Values estimated by a neural network for real and hypothetical materials

ML-r2SCAN+rVV10 predicts that InBiH2O4 in #36 has a compression modulus of 76 GPa.

ML-DFT-r2SCAN predicts that AgZnGa3 in #63 has a plasma frequency of 6.76 eV.

an ML model of the study of adsorption in HSE06+D4 (starting from r2SCAN's structures) gives the (111) surface of MgTaRh6 in Fm-3m an OH adsorption energy (HSE06+D4) of -0.85 eV.

ML-DFT-r2SCAN gives BiMg30O32 in #123 a predicted band gap of 0.36 eV.

ML-DFT-r2SCAN predicts that Zr2MnNb8Al2Si in #8 has a plasma frequency of 2.40 eV.

ML-DFT-HSE06 predicts that Y4TaRuO11 in #20 has an ε∞ of 4.70.

ML-DFT-HSE06 gives MnB2O4 in #2 an ε∞ of 3.21.

ML-DFT-r2SCAN predicts that Co in Ru at 850 K has a free energy of grain boundary segregation of -0.33 eV.